Surrogate-model predictions

## diamond-cubic Ge, Hf hopping between interstitial positions, q=+4
estimated DFT (r2SCAN) results
migration barrier: 1.57 eV

## alpha-Al2O3 [R-3c], Ni on Al's site next to S on O's site
ML-estimated hybrid DFT (HSE06) results
pairing energy (energy cost of separating the pair) for neutral defects: 1.31 eV

## hexagonal BN, vacancy-Li pair (V_N–Li_i)
estimated hybrid DFT (HSE06) results
remark: shallow levels aren't counted
donor ionization energy (+/0): 3.22 eV

## β-Si3N4, La-Na pair (La_Si–Na_Si)
ML-estimated hybrid DFT (HSE06) results
pairing energy (energy cost of separating the pair) for La_Si^+ + Na_Si^0 → (La_Si–Na_Si)^+: 1.97 eV